Machine-learning estimates, not calculations

With ML-HSE06, we obtain for In atom at an interstitial site [+1] in 3C-SiC a rate-limiting migration barrier of 2.09 eV.